Machine-learning estimates, not calculations

We ran surrogate HSE06 on Ta on Ga's site next to interstitial Li in beta-Ga2O3 in C2/m and found that its association energy for Ta_Ga(0) + Li_i(+1) → Ta_Ga–Li_i(+1) is 0.12 eV.

We ran estimated HSE06 on a nearest-neighbor pair of a S_O substitution and Re at a Si site in alpha-quartz SiO2 in P3221 and found that its binding energy (positive if they attract) (Re_Si(+2) + S_O(+1) → Re_Si–S_O(+3)) is -0.04 eV.

We ran ML-predicted r2SCAN on the +2 state of S interstitial in ZrSiO4 in I41/amd (zircon-type) and found that its activation energy for migration is 0.9 eV.

We ran ML-HSE06 on the V_Al defect in the first coordination shell of an extra Cu atom between lattice sites in α-Al2O3 (remark: shallow levels aren't counted) and found that its transition level below conduction band (+2/+1) is 7.45 eV.

We ran ML-predicted HSE06 on Ni at a site normally held by Zn as a nearest neighbour of Hf occupying one Zn site in zinc-blende ZnSe and found that its complex binding energy with E_F at the conduction band's bottom is 0.66 eV.

We ran ML-HSE06 on Ge on Mo's site next to Te on S's site in molybdenite (MoS2) in P63/mmc and found that its binding energy for Ge_Mo(0) + Te_S(0) → Ge_Mo–Te_S(0) is 0.22 eV.

We ran estimated HSE06 on the F_Ge substitutional defect as a nearest neighbour of substitutional P on the Ge site in zinc-blende SiGe in F-43m (an ordered alloy) (remark: shallow levels aren't counted) and found that its 0/-1 thermodynamic level (from VBM) is 1.03 eV.

We ran estimated HSE06 on a nearest-neighbor pair of interstitial Cu and Ga replacing a Hf atom in HfZrO4 in Pc (an ordered alloy) and found that its pair binding energy (Ga_Hf(-1) + Cu_i(+1) → Ga_Hf–Cu_i(0)) is 0.72 eV.

We ran surrogate HSE06 on a P atom occupying a Si site next to Se on the N site in β-Si3N4 (remark: shallow levels aren't counted) and found that its ε(-2/-4) − E_V is 5.59 eV.

We ran ML-r2SCAN on B in interstitial configuration in the -1 charge state in quartz-type GeO2 and found that its diffusion barrier is 2.19 eV.

When substitutional As on the Si site next to a single O atom replacing Si in 3C-SiC is calculated with ML-estimated HSE06 (remark: shallow levels aren't counted), the +1/0 charge-state transition energy above the VBM is 2.18 eV.

When a complex of a Mn_Hf substitution and a Li_i interstitial in monoclinic HfO2 is calculated with ML-predicted HSE06, the reaction energy gain for Mn_Hf(-2) + Li_i(+1) → Mn_Hf–Li_i(-1) is 1.14 eV.